Surrogate-model predictions

Within ML-predicted r2SCAN, the Ge interstitial carrying total charge +2 in monoclinic ZrO2 is found to have an activation energy for migration of 2.72 eV.
Within ML-predicted r2SCAN, the +1 state of P on O moving with a neighbouring V_O in HfO2 in P21/c (monoclinic) is found to have a migration barrier of 2.59 eV.
The interstitial P atom in the +3 charge state in Cu2O (cuprite) was studied in ML-HSE06, where its diffusion barrier equals 1.11 eV.
Within ML-estimated r2SCAN, Co atom at an interstitial site in charge state +2 in silicon is found to have a hopping barrier for long-range diffusion of 0.61 eV.
Within ML-HSE06, Cu substituting for Si with Hf substituting for Si as its nearest neighbour in α-quartz SiO2 (remark: shallow levels aren't counted) is found to have a thermodynamic -2/-3 level above the valence band of 5.04 eV.
Cl_O bound to a nearest-neighbour O vacancy in the +1 charge state in TiO2 in I41/amd (anatase) was studied in estimated r2SCAN, where its migration enthalpy equals 2.7 eV.
Within ML-predicted HSE06, B on C's site next to Cl on Si's site in 3C-SiC in F-43m (remark: shallow levels aren't counted) is found to have a +2/+1 level, VBM-referenced of 1.32 eV.
Within ML-estimated HSE06, As on the N site next to Cl on the N site in wurtzite AlN is found to have a complex binding energy with E_F at the conduction band's bottom of 0.3 eV.
Within ML-estimated HSE06, an extra, interstitial Cl atom next to an extra, interstitial F atom in rutile SnO2 (remark: shallow levels aren't counted) is found to have a position of the +1/0 level above the VBM of 0.87 eV.
Cu interstitial, q = 0 in CdTe in F-43m (zinc-blende) was studied in estimated HSE06, where its hopping barrier for long-range diffusion equals 0.36 eV.
A nearest-neighbor pair of a Fe interstitial and Li substituting for Al in alpha-Al2O3 was studied in ML-HSE06, where its binding energy of the neutral pair equals 8.08 eV.
One In atom in place of a host Zn atom as a nearest neighbour of the Co_i defect in wurtzite ZnO was studied in ML-HSE06 (remark: shallow levels aren't counted), where its (+3/+2) level measured from the valence band maximum equals 0.7 eV.
Substitutional beryllium on the aluminum sublattice paired with substitutional calcium on the lanthanum sublattice in rhombohedral LaAlO3 was studied in ML-predicted HSE06, where its binding energy (positive if they attract) (Be_Al(0) + Ca_La(-1) → Be_Al–Ca_La(-1)) equals 0.05 eV.
The nearest-neighbour configuration of an extra Li atom between lattice sites and an interstitial Li atom in zinc-blende BAs was studied in estimated HSE06, where its binding energy of the complex formed via Li_i(+1) + Li_i(+1) + 2 e⁻ → Li_i–Li_i(0) equals 0.12 eV.
The As-on-Ge substitution immediately neighbouring the Ge vacancy in zinc-blende SiGe in F-43m (an ordered alloy) was studied in ML-predicted HSE06, where its energy lowering upon pairing, As_Ge(+1) + v_Ge(0) → As_Ge–v_Ge(+1) equals 0.19 eV.
B at an In site next to Ge on the In site in zinc-blende InP in F-43m was studied in ML-HSE06, where its charge-neutral pair binding energy equals -0.08 eV.
Within ML-predicted HSE06, migration of interstitial Si in InGaAs2 in P-4m2 (ordered zinc-blende, charge +4) is found to have a migration barrier of 1.45 eV.
Within ML-estimated HSE06, As on the O sublattice adjacent to P on the Ga sublattice in β-Ga2O3 is found to have a E_B (neutral) of 2.22 eV.
The nearest-neighbour configuration of F occupying one O site and Te substituting for O in wurtzite BeO in P63mc was studied in ML-HSE06, where its stabilization energy of the pair in F_O(+1) + Te_O(0) → F_O–Te_O(+1) equals 0.51 eV.
Within surrogate HSE06, one Mo atom in place of a host Ga atom paired with the Ga vacancy at nearest-neighbour distance in wurtzite GaN (remark: shallow levels aren't counted) is found to have a ε(+2/+1) above the valence band maximum of 0.66 eV.
As atom at an interstitial site carrying total charge +1 in YF3 (orthorhombic) was studied in ML-estimated r2SCAN, where its migration barrier equals 1.01 eV.
An oxygen interstitial beside strontium on the gallium site in InGaZnO4 in P2/m (an ordered alloy) was studied in ML-HSE06 (remark: shallow levels aren't counted), where its transition level above valence band (0/-1) equals 1.4 eV.
Interstitial C next to interstitial O in diamond was studied in ML-estimated HSE06 (remark: shallow levels aren't counted), where its transition level below conduction band (+1/0) equals 4.07 eV.
Vacancy-mediated Bi_Ti (V_Ti partner) in rock-salt TiN was studied in ML-predicted r2SCAN, where its migration barrier equals 4 eV.